Compound, Symmetry, Theory, Density [g/cm³]
K2YPuCl8, "P2/m, monoclinic", ML-r2SCAN+U, 3.0
PtS, "P42/m, tetragonal", ML-r2SCAN+rVV10, 11
NiAl2SiN4, "Pc, monoclinic", ML-r2SCAN, 4.1
Ca2HfSbO6, "P2, monoclinic", ML-r2SCAN+U, 6.0
NbCo2Rh, P4/mmm, ML-r2SCAN, 10
Mg3Ga2S6, "R3, rhombohedral", ML-r2SCAN+rVV10, 2.7
KYMgBr6, "P-31c, trigonal", ML-r2SCAN+rVV10, 3.5
Zr2NiAs3, "P2/m, monoclinic", ML-r2SCAN, 7.0